Estimates, from a fitted model

# ML-estimated band gap [eV]; ML-estimated melting temperature [K]; ML-estimated formation enthalpy [eV/atom]; ML-estimated thermal conductivity [W/(m K)]
Cu₀.₃₂Bi₁.₉₄Sb₀.₀₆Se₃ 0.67 935 -0.32 0.65
RbGd₀.₉₂Eu₀.₀₈W₂O₈ 4.36 1493 -2.69 2.7
Sm₀.₉Ba₀.₁BO₃ 6.07 1782 -3.39 2.1
NdLiTeO 2.74 1640 -2.39 2.5
Ga₀.₇₉₆In₀.₂₀₄As₀.₁Sb₀.₉ 0.53 915 -0.21 5.5
In₃.₉₈Al₀.₀₂H₁₆N₂S₁₁ 2.80 634 -0.38 1.5
Ba₂P₄Te₃O₁₈ 4.60 1205 -2.29 1.7
K₀.₉₉Na₀.₀₁VO₃ 3.03 847 -2.43 2.1
MnMgLa₂O₆ 2.30 2156 -3.19 3.4
Rb1.9K0.1Sn2Hg3S8 2.46 893 -0.66 0.52
Hf₂EuSrO₆ 2.66 2525 -3.68 2.8
NiNd₂CaO₅ (Immm) 2.58 2233 -3.03 2.6
AgDyS₂ 2.45 1472 -1.52 1.0
KGeAs 0.88 924 -0.41 2.2
La2CdSe4 1.92 1625 -1.81 1.2
Hf₀.₉₈Si₀.₀₂S₂ 1.99 1788 -1.76 6.7